## orthorhombic Ba3Sr3InSi6Bi2 (Pmma)
ML-r2SCAN results
T_lum (film thickness 10 nm): 33.3 %

## BiAu6Sn (P4/mmm)
ML-r2SCAN results
stiffness coefficient c66: 13.5 GPa